Machine-learning estimates, not calculations

4H-SiC, one Sb atom in place of a host Si atom immediately neighbouring Sc on the Si sublattice; surrogate HSE06; binding energy (positive if they attract) (Sb_Si(+1) + Sc_Si(0) → Sb_Si–Sc_Si(+1)): 0.03 eV
bixbyite Sc2O3, In on Sc's site next to Si on Sc's site; surrogate HSE06; complex binding energy for total charge -3: 0.16 eV
wurtzite GaN [P63mc], complex of F substituting for N and a missing N atom; surrogate HSE06; binding energy (positive if they attract) (Fermi level at the valence band's top): -1.54 eV
2H-aluminum nitride, titanium replacing aluminum paired with vanadium at an interstitial site; ML-DFT-HSE06; association energy (positive if bound) for neutral defects: 1.28 eV
diamond-cubic Ge [Fd-3m], Zn atom occupying a Ge site beside Ag substituting for Ge; ML-HSE06; fixed-charge binding energy (q = -3): 0.07 eV
c-Si, Li on Si's site next to interstitial Na; surrogate HSE06; neutral binding energy: 1.61 eV
monoclinic HfO2, Re atom occupying a Hf site beside substitutional Nb on the Hf sublattice; surrogate HSE06; binding energy when E_F lies at the host's own trapped hole's level: -0.46 eV
α-quartz SiO2, Mg on Si's site next to Zn on Si's site; ML-HSE06; pair binding energy (Mg_Si(0) + Zn_Si(-1) → Mg_Si–Zn_Si(-1)): 2.39 eV
h-BN [P63/mmc], one Ta atom in place of a host B atom next to Ca at a site normally held by B; estimated HSE06; pair binding energy at total charge -1: 1.06 eV
α-Al2O3, C_O-Sr_Al complex; ML-HSE06; fixed-charge binding energy for C_O(-1) + Sr_Al(-1) → C_O–Sr_Al(-2): -0.61 eV
HfZrO4 [Pc], missing oxygen atom beside lithium in place of one hafnium atom, an ordered alloy; ML-predicted HSE06; binding energy (positive if they attract) (Li_Hf(0) + v_O(+2) → Li_Hf–v_O(+2)): 1.28 eV
rutile GeO2 [P42/mnm], F_O-Cr_i pair; estimated HSE06; energy lowering upon pairing, F_O(+1) + Cr_i(+1) → F_O–Cr_i(+2): -0.25 eV